Machine-learning estimates for real and hypothetical materials.

ML-r2SCAN shifted to the HSE06 gap predicts that barium copper chromium sulfide (BaCu<sub>2</sub>CrS<sub>4</sub>) (I222, no. 23) has an onset of direct absorption at 1 per μm of 1.27 eV.

ML-r2SCAN+rVV10 shifted to the HSE06 gap predicts that H<sub>24</sub>C<sub>35</sub>N<sub>3</sub>ClO<sub>7</sub> (Pmm2, no. 25) has an onset of direct absorption at 1 per μm of 2.65 eV.

ML-r2SCAN shifted to the HSE06 gap gives Tb2CuB8O16 (P21/c) an onset of direct absorption at 1 per μm of 5.48 eV.

ML-r2SCAN shifted to the HSE06 gap predicts that Gd<sub>2</sub>Tl<sub>4</sub>VSe<sub>6</sub>O<sub>16</sub> (R-3m, no. 166) has an onset of direct absorption at 1 per μm of 3.90 eV.

ML-r2SCAN shifted to the HSE06 gap gives cesium actinium fluoride (CsAcF<sub>4</sub>) (Cmcm, no. 63) an onset of direct absorption at 1 per μm of 8.08 eV.

ML-r2SCAN+rVV10 shifted to the HSE06 gap gives Na2LiAs (Cmcm) an onset of direct absorption at 1 per μm of 1.50 eV.

ML-r2SCAN+rVV10 shifted to the HSE06 gap predicts that C<sub>24</sub>H<sub>38</sub>V<sub>8</sub>O<sub>8</sub> (Imm2, no. 44) has an onset of direct absorption at 1 per μm of 2.62 eV.

ML-r2SCAN+U shifted to the HSE06 gap predicts that Ni2CrV3(AsO4)6 (P1) has an onset of direct absorption at 1 per μm of 2.12 eV.

ML-r2SCAN shifted to the HSE06 gap predicts that Ba2CdCu3F12 (R-3m) has an onset of direct absorption at 1 per μm of 5.27 eV.

ML-r2SCAN+U shifted to the HSE06 gap predicts that CsRbLiCrF<sub>8</sub> (I-4, no. 82) has an onset of direct absorption at 1 per μm of 3.31 eV.

ML-r2SCAN+rVV10 shifted to the HSE06 gap predicts that calcium yttrium telluride (CaY<sub>2</sub>Te<sub>4</sub>) (Imma, no. 74) has an onset of direct absorption at 1 per μm of 2.31 eV.

ML-r2SCAN+U shifted to the HSE06 gap gives Ti2NiMnO6 (P21/c) an onset of direct absorption at 1 per μm of 3.19 eV.